Estimates, from a fitted model

# ML-estimated thermal conductivity [W/m·K]; ML-estimated melting temperature [K]; ML-estimated average atomic volume [Å³]
CsNa5S3 | 1.92, 1209, 25.8
Bi10S14O | 0.74, 1004, 24.5
ScAgB6S11 | 2.24, 1031, 19.70
RhBSe | 16.9, 1307, 13.97
BiBN2Cl2O3 | 1.34, 575, 18.86
SrFPbCrS3 (P4/nmm, tetragonal) | 0.99, 1371, 21.0
La4BiRe4 | 1.28, 1634, 25.7
NaAg3Se2 (C2/m, monoclinic) | 0.357, 1048, 21.9